Estimated by a model fitted to DFT

surrogate r2SCAN+rVV10 predicts that P6/mmm YSi$_2$(10-10) covered by P6$_3$/mmc PtSb(10-10) has a work of separation W$_{sep}$ of 1.52 J m⁻².
surrogate r2SCAN+rVV10 gives Pbcn W$_2$C(010) covered by Fm-3m ZrB$_{12}$(111) a work of separation W$_{sep}$ of 5.31 J m⁻².
surrogate r2SCAN+rVV10 predicts that Fd-3m MgRh$_2$O$_4$(100) covered by C2/m Ga$_4$GeO$_8$(001) has a work of separation W$_{sep}$ of 2.06 J m⁻².
surrogate r2SCAN+rVV10 predicts that I4/mcm Ta$_2$Si(112) covered by P6$_3$/mmc Ti$_2$AlN(0001) has a work of separation W$_{sep}$ of 4.76 J m⁻².
surrogate r2SCAN+rVV10 gives R-3m B$_6$As(10-11) covered by C2/m SrBi$_2$O$_4$(100) a work of separation W$_{sep}$ of 0.39 J m⁻².
surrogate r2SCAN+rVV10 gives Fm-3m NiO(100) covered by Fm-3m MgO(100) a work of separation W$_{sep}$ of 2.73 J m⁻².
surrogate r2SCAN+rVV10 gives Pm-3m LaB6(111) on Pnnm OsP2(001) (remark: this method failed a lab check: work of separation) a work of separation W$_{sep}$ of 2.43 J m⁻².
surrogate r2SCAN+rVV10 gives Pa-3 PdSb2(111) on Pnma Sr2Si(100) (remark: this method failed a lab check: work of separation) a work of separation W$_{sep}$ of 1.94 J m⁻².